Surrogate-model predictions

ML-HSE06 predicts that Ta on Zr's site next to interstitial Li in monoclinic ZrO2 (space group P21/c) (remark: shallow levels aren't counted) has a ε(0/-1) − E_V of 5.12 eV.
ML-HSE06 predicts that substitutional Y on the Zn sublattice next to a Fe_i interstitial in B4 ZnO (remark: shallow levels aren't counted) has a +2/+1 level relative to the VBM of 1.91 eV.
ML-HSE06 gives the K_Al-Sr_Al pair in α-Al2O3 (remark: shallow levels aren't counted) a ε(+1/0) − E_V of 1.2 eV.
surrogate HSE gives a complex of a substitutional P impurity at the O site and an interstitial vanadium atom in beta-Ga2O3 (space group No. 12) (remark: shallow levels aren't counted) a trap level Et − Ev (4+/6+) of 1.15 eV.